Surrogate-model predictions for known or invented materials

We ran an ML model of a learned potential on amorphous Ge27Sb22As40S11 and found that its density is 5.0 g/cm³.
When amorphous Y43Al34La18Sb5 oxide is calculated with an ML model of a learned potential, the density is 4.7 g/cm³.
When glassy Ga-As (35 at.% As, balance Ga) is calculated with an ML model of a learned potential, the density is 4.8 g/cm³.
When silicon lanthanum magnesium aluminum oxide glass (Si0.45La0.42Mg0.06Al0.07O1.695) is calculated with an ML model of a learned potential, the density is 4.3 g/cm³.
When Se-Te-Sb-Pd glass (39 at.% Te, 13 at.% Sb and 6 at.% Pd, balance Se) is calculated with an ML model of a learned potential, the density is 5.3 g/cm³.
When tantalum silicon strontium oxide glass (Ta0.51Si0.26Sr0.23O2.025) is calculated with an ML model of a learned potential, the density is 5.5 g/cm³.
When Si25.5Ti7.5Al2.9O51.2N12.8 glass is calculated with an ML model of a learned potential, the density is 2.7 g/cm³.
We ran an ML model of a learned potential on amorphous Si56Ta35La9 oxynitride with 16% N and found that its density is 4.6 g/cm³.
We ran an ML model of a learned potential on amorphous As22Ge19Se52Te7 and found that its density is 4.3 g/cm³.
When Se-Sb-S-Si glass (35 at.% Sb, 14 at.% S and 12 at.% Si, balance Se) is calculated with an ML model of a learned potential, the density is 4.4 g/cm³.
We ran an ML model of a learned potential on amorphous Si41Ta39La20 oxide and found that its density is 5.2 g/cm³.
When As-Se-Ge glass (28 at.% Se and 7 at.% Ge, balance As) is calculated with an ML model of a learned potential, the density is 4.4 g/cm³.
We ran an ML model of a learned potential on Al20.7Si17.9La2O38.6N20.8 glass and found that its density is 3.1 g/cm³.
We ran an ML model of a learned potential on melt-quenched amorphous Al₂₅.₁Ta₉.₇Si₁.₁O₆₄.₁ and found that its density is 4.6 g/cm³.
When La36.9Si5.5O40.3N17.3 glass is calculated with an ML model of a learned potential, the density is 5.7 g/cm³.
We ran an ML model of a learned potential on Ga-Se-Te-S glass (30 at.% Se, 16 at.% Te and 15 at.% S, balance Ga) and found that its density is 4.5 g/cm³.